{"compound": "KSrNi₂Te₄ (114)", "space_group": "I4mm", "method": "ML-r²SCAN+rVV10", "E_surf [J/m2]": 0.47}
{"compound": "LiGa₃As₂Se₂", "space_group": "P4̄m2", "method": "ML-DFT-r2SCAN", "E_f [eV per atom]": -0.74}
{"compound": "BaHf4Zn3Tc3", "space_group": "P-42m", "system": "(101) surface", "method": "ML-DFT-r2SCAN", "E_surf [J/m2]": 1.45}
{"compound": "HfU₂Tl₂Mo₂Cl₂O₁₄", "space_group": "P3", "method": "ML-DFT-r2SCAN", "high-frequency dielectric constant": 4.01}
{"compound": "Na₃Co₆Ag₃Cd₂₀S₃₂", "space_group": "R32", "system": "temperature: 300", "method": "ML-DFT-r2SCAN", "Tr(κ_L)/3 of the isotopically pure material at room temperature (BTE, r2SCAN functional) [W/(m K)]": 0.87}
{"compound": "Pm-3m NdZn(110) on P-3m1 La2O2S(01-11)", "method": "ML-r²SCAN+rVV10 with HSE06 band edges", "remark": "this method failed a lab check; 4f levels left out", "n-type barrier height [eV]": 0.72}
{"compound": "monoclinic double perovskite Sr₂DyTaO₆", "system": "Dy/Sr site exchange, charge: 0", "method": "ML-DFT-r2SCAN", "energy required to interchange two atoms on nearby lattice sites [eV]": 1.58}
{"compound": "BaNi₂O₂", "space_group": "I4₁/amd", "method": "ML-r²SCAN+rVV10", "E_f [eV per atom]": -1.45}
{"compound": "CsFeO2", "space_group": "P213", "system": "(210) surface, from the bulk band edges", "method": "ML-DFT-r2SCAN", "ionization potential (IP) [eV]": 4.40}
{"compound": "Li₂SrIrO₄", "space_group": "P3₁21", "method": "ML-DFT-r2SCAN", "estimated band gap E_g [eV]": 0.51}
{"compound": "I4/mcm CuAl₂ (110) covered by Fm3̄m MgO (100)", "method": "ML-r²SCAN+rVV10", "remark": "this method failed a lab check", "W_sep [J/m2]": 0.91}
{"compound": "Ga-doped Ir at 500 K", "method": "ML-DFT-r2SCAN", "GB segregation free energy [eV]": -0.44}
{"compound": "55GeO₂–45HfO₂ glass (mol%)", "method": "ML-r²SCAN+rVV10", "remark": "a learned potential made the glass", "density (d) [g/cm³]": 6.33}
{"compound": "CsInUBr₆", "space_group": "P3̄1c", "method": "ML-r²SCAN+U and HSE06", "high-frequency dielectric constant": 3.18}
{"compound": "Y₃AgGeS₇", "space_group": "I4̄", "system": "diffusion of interstitial silver, ion charge: 1, path: the easiest", "method": "ML-HSE06 on a learned potential's paths", "migration barrier E_m [eV]": 0.17}
{"compound": "CoSi₂ (110) contact to ML ZrNCl", "method": "ML-r²SCAN+rVV10", "ideal work of separation (unrelaxed) [J/m2]": 0.26}
{"compound": "Y₀.₈₈Al₀.₁₂O₀.₆N₀.₆ glass", "method": "ML-r²SCAN with HSE06's shift", "remark": "a learned potential made the glass; this method failed a lab check", "estimated E_Tauc [eV]": 3.05}
{"compound": "Cr₅B₂C₄ (101̄0)", "space_group": "P6₃/mmc", "method": "ML-DFT-r2SCAN", "E_surf [J/m2]": 2.56}
{"compound": "Fm3̄m AgCl (100) grown on R3̄m RbLaO₂ (101̄4)", "method": "ML-r²SCAN+rVV10 with HSE06 band edges", "VBM of AgCl relative to RbLaO₂ [eV]": 0.33}
{"compound": "Bi(0001) on Sc2Si2O7(111) (thortveitite structure)", "method": "ML-r²SCAN+rVV10 with HSE06 band edges", "n-type barrier height [eV]": 2.41}
{"compound": "Ca₂Al₂S₅", "space_group": "P2₁", "method": "ML-DFT-HSE06", "estimated band gap E_g [eV]": 4.21}
{"compound": "Hf (0001)/LiF (110) (rock salt structure)", "method": "ML-r²SCAN+rVV10 with HSE06 band edges", "n-type barrier height [eV]": 4.67}
{"compound": "CoMn2MoO6", "space_group": "R3", "method": "ML-r²SCAN+U", "E_f [eV per atom]": -1.84}
{"compound": "ordered K₀.₆₂₅Li₄.₃₇₅AsO", "space_group": "C2/c", "method": "ML-HSE06 with spin-orbit coupling where it matters, over all directions", "electron effective mass m* [m0]": 0.38}
{"compound": "CuAu (101)/NaTaO₃ (010) (orthorhombic perovskite structure)", "method": "ML-r²SCAN+rVV10", "remark": "this method failed a lab check", "W_sep [J/m2]": 0.59}
{"compound": "ordered ZnSiSb₁.₅P₀.₅", "space_group": "C2", "method": "ML-DFT-r2SCAN", "high-frequency dielectric constant": 13.2}
{"compound": "amorphous Ga38Te62", "method": "ML-r²SCAN+rVV10", "remark": "a learned potential made the glass", "elastic modulus (E) [GPa]": 28.7}
{"compound": "RbNaWS₄", "space_group": "P2₁/m", "method": "ML-r²SCAN and r²SCAN+rVV10", "static ε_r": 7.2}
{"compound": "NiAl (110)/ZnO (101̄0) (wurtzite structure)", "method": "ML-r²SCAN+rVV10 with HSE06 band edges", "n-type barrier height [eV]": -0.05}
{"compound": "Mg₈Cd₃SnS₁₂", "space_group": "P1", "method": "ML-DFT-r2SCAN", "remark": "without LO-TO splitting", "highest phonon wavenumber at q = 0 (without LO–TO splitting) [cm^-1]": 359}
{"compound": "Bi (bismuth)", "space_group": "Fm3̄m", "system": "dilute In dopant", "method": "ML-DFT-r2SCAN", "solution energy E_sol (elemental solute reference) [eV]": 0.13}
{"compound": "Nd₂Ge₂O₇ (neodymium pyrogermanate)", "space_group": "P2₁/c", "method": "ML-DFT-r2SCAN", "high-frequency dielectric constant": 3.50}